Rough figures, taken from calculations and perturbed at random

approximate DFT-HSE06 predicts that In on Si's site next to Sn on Si's site in diamond cubic Si [Fd-3m] has a binding energy (positive if they attract) (Fermi level at the valence band's top) of -0.18 eV.
approximate DFT-HSE06 gives a nearest-neighbor Re_Mo–V_S pair in 2H-molybdenum disulfide [P6_3/mmc, no. 194] a transition level above valence band (+1/0) of -0.34 eV.
approximate DFT-HSE06 predicts that a nearest-neighbor P_Ge–H_i pair in diamond-cubic germanium (remark: at or just beyond a band edge in HSE06) has a transition level above valence band (+2/0) of -0.02 eV.
approximate DFT-HSE06 gives a nearest-neighbor Ca_Hf–F_O pair in m-hafnium oxide (remark: the host may rearrange around Ca_Hf–F_O(+1)) a transition level below conduction band (+1/-1) of 4.89 eV.
approximate DFT-HSE06 gives a vacancy of B next to a vacancy of N in h-BN [P63/mmc] (remark: the host may rearrange around v_B–v_N(+2); v_B can rearrange into a lower defect) a binding energy (positive if they attract) (v_B(0) + v_N(+1) + h⁺ → v_B–v_N(+2)) of 3.39 eV.
approximate DFT-r2SCAN predicts that diffusion of the Bi_Si-V_Si complex in 4H-silicon carbide (q = +1, unpaired electrons: 2) has a migration barrier (within the (0 0 1) plane) of 6.32 eV.
approximate DFT-HSE06 gives F on O's site next to interstitial H in rhombohedral LaAlO3 [R-3c] a binding energy (positive if they attract) (Fermi level at the conduction band's bottom) of 1.09 eV.
approximate DFT-HSE06 predicts that a nearest-neighbor Ge_Ga–In_Ga pair in beta-gallium oxide [C2/m, no. 12] has a binding energy (positive if they attract) (Fermi level at the host's own trapped hole's level) of -0.29 eV.
approximate DFT-HSE06 predicts that a nearest-neighbor N_i–N_i pair in wurtzite aluminum nitride (remark: the host may rearrange around N_i–N_i(-4); N_i–N_i(-4) may not be converged) has a transition level above valence band (-2/-4) of 4.99 eV.
approximate DFT-HSE06 predicts that Hf migration by the vacancy mechanism in TiO2 [I41/amd] (anatase, on Ti's site, paired with a vacancy of Ti, charge -4) (remark: The r2SCAN search in 216 sites also met a path whose top is at only about 2.3 eV) has a migration barrier (within the (1 0 -1) plane) of 3 eV.
approximate DFT-r2SCAN gives Si migration by the interstitial mechanism in GaP [F-43m] (zinc-blende, charge 0) a migration barrier (in all three dimensions) of 0.57 eV.
approximate DFT-r2SCAN gives Mn migration by the interstitial mechanism in ZnSe [F-43m] (zinc-blende, charge +1, unpaired electrons: 4) a migration barrier (in all three dimensions) of 0.47 eV.
approximate DFT-HSE06 gives Si on Hf's site next to a vacancy of O in HfZrO4 [Pc] (an ordered alloy) a transition level above valence band (+2/0) of 3.6 eV.
approximate DFT-HSE06 predicts that a nearest-neighbor Al_Ga–C_Ga pair in hexagonal gallium nitride has a binding energy (positive if they attract) (Al_Ga(0) + C_Ga(+1) → Al_Ga–C_Ga(+1)) of 0.09 eV.
approximate DFT-r2SCAN predicts that diffusion of the Cl_O-V_O complex in garnet YAG (q = +1) (remark: At the highest saddle the closed shell isn't the lowest electronic state) has a migration barrier (in all three dimensions) of 3.87 eV.
approximate DFT-HSE06 predicts that O on C's site next to P on C's site in C [Fd-3m] has a transition level above valence band (0/-1) of 3.03 eV.